Formula  Space group  Theory  B_0 [GPa]
monoclinic (NO)(PF6)  Pc, No. 7  ML-r2SCAN  17.6